1. CuAl3O6 [R32]: ML-r²SCAN (remark: without LO-TO splitting) ω_max(Γ) 752 cm^-1
2. WGeO₄(101) [I4₁/a], from the bulk band edges: ML-r²SCAN ionization potential 5.83 eV
3. a-SiO₂/a-HfO₂ heterostructure with a ternary oxide interlayer of 75 cation% Y and 25 cation% Cs: ML-r²SCAN (remark: a learned potential made the glass; this method failed a lab check; the HfO2 is largely crystalline) threshold voltage shift -0.789 V
4. La₆GaSi₂ [P6̄2m], La–Ga antisite pair, charge: 0: ML-r²SCAN formation energy of a pair of neighbouring anti-site defects 1.93 eV
5. Mg₇Cd₈MoSe₈S₈ [P1]: ML-r²SCAN+rVV10 rigidity modulus 15.2 GPa
6. Be4Hg2Te3O3 [Pban], (122) surface: ML-r²SCAN+rVV10 ionization potential 5.32 eV
7. a-Ge₁₁Se₁₀Te₇₉: ML-r²SCAN (remark: a learned potential made the glass) static dielectric constant ε0 30.0
8. CaZrSb [I4/mmm]: ML-r²SCAN ΔHf -0.88 eV/atom
9. Ba₆Mg₇F₂₆ [Immm]: ML-r²SCAN+U electron band mass 0.54 m_e
10. PrHfSbO₆ [P312]: ML-r²SCAN, quasi-harmonic to first order mean linear thermal expansion coefficient at room temperature from r2SCAN 4.3 ppm/°C
11. Ag₂Ga₂OSe₃ [C2]: ML-r²SCAN+rVV10 lattice contribution to the thermal conductivity at room temperature (directional average, single isotope per element, r2SCAN + BTE) 0.53 W m⁻¹ K⁻¹
12. SrPt₂ZnLa₂ [P3̄m1]: ML-HSE predicted band gap 0.00 eV
13. amorphous Sb21Si79: ML-r²SCAN with HSE06's shift (remark: a learned potential made the glass; this method failed a lab check) predicted Tauc optical gap 0.95 eV
14. Si₁₋ₓGeₓ (x = 0.40625)/Si₁₋ₓGeₓ (x = 0.0625) grown on GaAs(001): ML-HSE06 with spin–orbit coupling (remark: this method failed a lab check) VBO (Si₀.₅₉₃₇₅Ge₀.₄₀₆₂₅ relative to Si₀.₉₃₇₅Ge₀.₀₆₂₅) 0.18 eV
15. ordered Zr₁.₅Ti₀.₅Pd [P4mm]: ML-r²SCAN electron-phonon resistivity at 300 K 27.2 μΩ·cm
16. CdBaO₂ [Pna2₁]: ML-r²SCAN static relative permittivity 11.5
17. NiAg₂SnS₄ [P4̄2m]: ML-r²SCAN lattice contribution to the thermal conductivity at room temperature (directional average, single isotope per element, r2SCAN + BTE) 1.02 W m⁻¹ K⁻¹
18. Rh(111) on N-ended Ta2N(11−21) (ε-Fe2N structure): ML-r²SCAN+rVV10 (remark: this method failed a lab check) work of separation W_sep 3.44 J/m2
19. Sb(0001) on Mo2N(001) (anti-anatase structure): ML-r²SCAN+rVV10 (remark: this method failed a lab check) work of separation W_sep 1.41 J/m2
20. a-Al₀.₈₄Sr₀.₁₆OxNy (N/(N+O) = 0.12): ML-r²SCAN (remark: a learned potential made the glass) energy of formation -2.90 eV/atom
21. Ga₁₉Fe₃Co₃ [C2/m]: ML-r²SCAN+D4 predicted band gap 0.00 eV
22. non-crystalline (HfO2)0.703(GeO2)0.216(Al2O3)0.081: ML-r²SCAN+rVV10 (remark: a learned potential made the glass) Young modulus 134 GPa
23. Zn2InGaO5 [Cm], Zr on In's site: ML-r²SCAN with HSE06 band edges (remark: further charges may be stable) (+/0) defect level above the top of the valence band 2.73 eV
24. film of Ag₃In on InGaP₂ (110): ML-r²SCAN γ_int 0.62 J/m2